# ML estimates for materials that may not exist

Q: What does ML-r2SCAN+rVV10 with HSE06 band edges give for Fm-3m Cu(100) on P63/mmc MoSe2(0001) (remark: this method failed a lab check)?
A: The φ$_{Bn}$ is 0.50 eV.

Q: What does ML-r2SCAN give for As5 Ge1 Y6 (C2/m)?
A: The shear modulus μ is 47.2 GPa.

Q: What does ML-r2SCAN+rVV10 give for Ag1 Al1 Cl5 (C2/c)?
A: The effective hole mass is 4.0 m_0.

Task: estimate the ML-HSE06 result for a $\mathrm{v_{Cu}}$ center in Cu1 Ga1 Hg1 O4 (Cmcm) (remark: further charges may be stable).
Answer: (-/0) CTL above the VBM 1.15 eV

Q: What does ML-r2SCAN+rVV10 give for the single-layer MoSSe (S side down)/Nb$_2$CS$_2$ interface?
A: The unrelaxed interfacial cleavage energy is 0.35 J/m^2.

Task: estimate the ML-r2SCAN+rVV10 result for monolayer SnSe on Ga(010).
Answer: unrelaxed interfacial cleavage energy 1.05 J/m^2

Task: estimate the ML-r2SCAN+rVV10 with HSE06 band edges result for Pt(111) on InTaO4(−111) (wolframite structure).
Answer: φ$_{Bn}$ 2.63 eV

Task: estimate the ML-r2SCAN result for Bi1 Nd1 O10 Re2(310) surface (C2/c).
Answer: surface energy per unit area 0.34 J/m^2

Task: estimate the ML-r2SCAN+rVV10 with HSE06 band edges result for Sn(100) on YOF(0001) (rhombohedral oxyfluoride structure).
Answer: φ$_{Bn}$ 3.10 eV

Q: What does ML-HSE06 give for F1 O1 P1 (P2$_1$/c)?
A: The predicted E$_g$ is 5.21 eV.

Q: What does ML-r2SCAN+rVV10 give for the single-layer BiOI/As(0001) interface?
A: The unrelaxed interfacial cleavage energy is 0.23 J/m^2.

Q: What does ML-r2SCAN give for Mg1 O6 Ti2 Zn1 (C2/c) (remark: without LO-TO splitting)?
A: The top zone-centre optical mode is 817 cm-1.

Task: estimate the ML-r2SCAN with HSE06 band edges result for AuSn in contact with ZnO(000$\bar{1}$) (remark: this method failed a lab check).
Answer: φ$_{Bn}$ 0.21 eV

Task: estimate the ML-r2SCAN result for Nb6AsSeS6 (Pm).
Answer: predicted E$_g$ 0.00 eV

Q: What does ML-r2SCAN give for an Al$_3$Ta/Al$_2$O$_3$ stack, with 2 interfacial O atoms per nm² (remark: a learned potential made the glass)?
A: The work of separation with slabs frozen at the interface geometry is 1.89 J/m^2.

Task: estimate the ML-r2SCAN+rVV10 result for P63/mmc Mg(0001) on Cmcm VB(111) (remark: this method failed a lab check).
Answer: interfacial work of separation 2.47 J/m^2

Q: What does ML-r2SCAN+rVV10 give for Cr3 Ga1 Sb7 Ti6 (Pm$\bar{3}$)?
A: The bulk elastic modulus is 92 GPa.

Task: estimate the ML-r2SCAN result for Ga1 Pd2 Sr2 Zn1 (P3m1).
Answer: free-carrier plasma frequency 4.84 eV

Task: estimate the ML-r2SCAN with HSE06 band edges result for Li in contact with c-BN(110) (remark: this method failed a lab check).
Answer: φ$_{Bn}$ 1.91 eV

Q: What does ML-r2SCAN with HSE06's shift give for silicon-phosphorus-tellurium-selenium glass (12 at.% Si, 29 at.% P, 46 at.% Te and 13 at.% Se) (remark: a learned potential made the glass; this method failed a lab check)?
A: The predicted Tauc gap is 0.83 eV.

Task: estimate the ML-r2SCAN result for amorphous W75Bi16Si9 (remark: a learned potential made the glass).
Answer: ΔE$_f$ 0.46 eV/atom

Task: estimate the ML-r2SCAN result for O3 Si1 Zr4 (P6$_3$/mmc).
Answer: bulk elastic modulus 186 GPa

Q: What does ML-r2SCAN+rVV10 with HSE06 band edges give for P4/nmm SnO(001) on Pnma Sb2S3(101)?
A: The valence band step from Sb$_2$S$_3$ to SnO is 1.40 eV.

Q: What does ML-r2SCAN+rVV10 with HSE06 band edges give for Fm-3m GeTe(111) on F-43m GaP(110)?
A: The valence band step from GaP to GeTe is 0.92 eV.